Predictions of a model fitted to DFT (not simulated directly):

orthorhombic Co1 La1 Mg2 (space group Cmcm) by ML-r2SCAN (remark: without LO-TO splitting) => highest-frequency Γ mode without LO–TO splitting 272 cm-1
orthorhombic La1 Nb3 O9 (space group Cmcm) by ML-r2SCAN => electronic part of the relative permittivity (εel) 5.5
Tc3Sb deposited on a-ZrO2 by ML-r2SCAN (remark: a learned potential made the glass) => rigid work of separation 0.6 J/m2
hexagonal Dy1 Mn6 Si6 (space group P6/mmm), (0001) face by an ML model of the study of adsorption in HSE06+D4 (starting from r2SCAN's structures) => H* adsorption energy ΔE_ads (hybrid DFT, HSE06+D4) -1.0 eV